## Li3Ir2H9 (space group P63/mmc)
ML-r2SCAN meta-GGA results
effective mass of holes: 2.7 m₀